Properties predicted by machine learning.

[ML-HSE06 with spin-orbit coupling where it matters, averaged at 300 K, over all directions] rhombohedral Cd4HgSe5 [R3m, #160]: direction-averaged hole mass from HSE06 = 0.75 m_0
[ML-r2SCAN+rVV10] CsMgScBr6 [P312]: effective mass (holes) = 5.1 m_0